Properties predicted by machine learning for possibly hypothetical materials (not simulated directly).

Calculations on amorphous Ti1O1.71N0.19 on InP with ML-r2SCAN with hybrid band edges (remark: a learned potential made the glass; this method failed a lab check) yield a conduction band offset (CBO, barrier for electrons) of 1.04 eV.

With ML-r2SCAN with hybrid band edges, we obtain for SiTiO<sub>4</sub> on a 4H-SiC substrate (remark: a learned potential made the glass; this method failed a lab check) a conduction band offset (CBO, barrier for electrons) of 0.63 eV.

With ML-r2SCAN with hybrid band edges, we obtain for Si<sub>0.5</sub>Sm<sub>0.5</sub>O<sub>1.27</sub>N<sub>0.32</sub> on a GaN substrate (remark: a learned potential made the glass; this method failed a lab check; 4f levels left out) a conduction band offset (CBO, barrier for electrons) of 2.23 eV.

With ML-r2SCAN with hybrid band edges, we obtain for B<sub>0.5</sub>Si<sub>0.5</sub>O<sub>1.07</sub>N<sub>0.46</sub> on a Si substrate (remark: a learned potential made the glass; this method failed a lab check) a conduction band offset (CBO, barrier for electrons) of 3.14 eV.